compound & method & unrelaxed separation energy per unit area [J/m^2] \\
\hline
monolayer MoSSe (Se side down) on graphite & ML-r2SCAN+rVV10 & 0.33 \\
1L-HfS₂/titanium ditelluride & ML-r2SCAN+rVV10 & 0.25 \\